# Learned estimates of DFT results for real and hypothetical materials

Q: What does ML-r2SCAN give for melt-quenched amorphous Nb$_{39}$Ir$_{38}$B$_{23}$ (at.%) (remark: a learned potential made the glass; the modulus is about 15% above a fully relaxed glass's)?
A: The elastic modulus (E) is 191 GPa.

Task: estimate the ML-r2SCAN+rVV10 result for amorphous Zn41Sn35Ge17In7 oxide (remark: a learned potential made the glass).
Answer: elastic modulus (E) 105 GPa